Estimated by a model fitted to DFT

| Crystal | Functional | Remark | Result |
|---|---|---|---|
| SrBiO3(10-1) covered by AlB2(10-11) | estimated r2SCAN+rVV10 | this method failed a lab check: work of separation | work of separation per unit area 3.6 J/m² |
| TiSb2(112) covered by YMg(111) | estimated r2SCAN+rVV10 | - | work of separation per unit area 2.6 J/m² |
| CaI2(0001) covered by GaP(111)B | estimated r2SCAN+rVV10 | - | work of separation per unit area 0.2 J/m² |
| Li3N(11-20) covered by CaGa2As2(10-14) | estimated r2SCAN+rVV10 | - | work of separation per unit area 1.4 J/m² |
| Tm(10-11) covered by PtSn(10-11) | estimated r2SCAN+rVV10 | - | work of separation per unit area 4 J/m² |
| CoSi2(110) covered by SrRuO3(100) | estimated r2SCAN+rVV10 | - | work of separation per unit area 3 J/m² |
| Ca(001) coating on B-terminated ScB2(0001) (aluminium diboride structure) | estimated r2SCAN+rVV10 | this method has passed no lab check, and failed one on pairs that react | interface separation energy 3.6 J/m² |
| Nb2O5(100) covered by ZrIr3(111) | estimated r2SCAN+rVV10 | this method failed a lab check: work of separation | work of separation per unit area 2 J/m² |
| GdNbO4(010) covered by AlN(11-20) | estimated r2SCAN+rVV10 | - | work of separation per unit area 2.6 J/m² |
| R-3m NaTmS2(0001) on P-1 Mg2V2O7(001) | estimated r2SCAN+rVV10 | - | work of separation per unit area 0.6 J/m² |
| I4/mcm Pt3Ge(112) on Im-3m Mo(110) | estimated r2SCAN+rVV10 | - | work of separation per unit area 4.7 J/m² |
| I-42d CdSiAs2(110) on Fm-3m ThO2(111) | estimated r2SCAN+rVV10 | - | work of separation per unit area 0.6 J/m² |
| NdZn(100) covered by TiSi(110) | estimated r2SCAN+rVV10 | - | work of separation per unit area 2.6 J/m² |
| ZrSi2(001) covered by Ag(100) | estimated r2SCAN+rVV10 | - | work of separation per unit area 2.1 J/m² |
| ZnAl2Se4(100) covered by Zr3O(10-11) | estimated r2SCAN+rVV10 | this method failed a lab check: work of separation | work of separation per unit area 1.8 J/m² |
| Ti2AlN(10-10) covered by NbSe2(0001) | estimated r2SCAN+rVV10 | - | work of separation per unit area 1.4 J/m² |